Rb4MgGa2As4 in P42mc by ML-r2SCAN meta-GGA => shear modulus 13.0 GPa
Li2CO3(001) covered by Mo(110) by ML-r²SCAN+rVV10 with HSE06 band edges => φBn 3.33 eV